Crystal, Space group, Case, Method, Result
CsF₁₁Tc₂, Ibam, -, ML-r2SCAN meta-GGA, valence-band hole effective mass 29.4 mₑ
C₁₄H₁₉NO₄W, P2₁, -, ML-r²SCAN+rVV10, valence-band hole effective mass 14.3 mₑ
AtH₃Sr₂, P3̄m1, -, ML-r2SCAN meta-GGA, valence-band hole effective mass 0.37 mₑ
Al₁₂H₂₀S₆, I4₁/a, -, ML-r²SCAN+rVV10, valence-band hole effective mass 2.53 mₑ
C₁₁H₁₀O₅, P2₁, -, ML-r²SCAN+rVV10, valence-band hole effective mass 9.1 mₑ
H₆LiNO₅Pt₃, Cmcm, -, ML-r²SCAN+rVV10, valence-band hole effective mass 0.86 mₑ
EuINa₂O₆, P2₁/m, -, ML-r2SCAN meta-GGA, valence-band hole effective mass 6.7 mₑ
calomel (ClHg), -, -, ML-r²SCAN+rVV10, valence-band hole effective mass 1.01 mₑ
Br₂₄RbSr₄Tl₃V₄, P2₁, -, ML-r²SCAN+U+rVV10, valence-band hole effective mass 8.2 mₑ
ClLa₃O₈Si₂, C2/c, -, ML-r2SCAN meta-GGA, valence-band hole effective mass 4.3 mₑ
Ag₂BaCa₃F₁₃Sr, P1̄, -, ML-r2SCAN meta-GGA, valence-band hole effective mass 18.2 mₑ
CoO₂, Pa3̄, -, ML-r2SCAN meta-GGA, valence-band hole effective mass 2.16 mₑ
IrMgO₆Sr₂, Fm3̄m, -, "ML-r²SCAN, averaged at 300 K, over all directions", average hole effective mass 1.85 mₑ
AgCuNa₄P₂, P1̄, carriers: holes, "ML-HSE06 with spin-orbit coupling where it matters, averaged at 300 K, over all directions", HSE06 mean hole effective mass mh* 0.76 mₑ
Be₃Cs₃H₂₀Li₉Zn, I4/mcm, -, ML-r2SCAN meta-GGA, valence-band hole effective mass 1.58 mₑ
CdMg₅O₆, P31m, -, "ML-r²SCAN, averaged at 300 K, over all directions", average hole effective mass 2.43 mₑ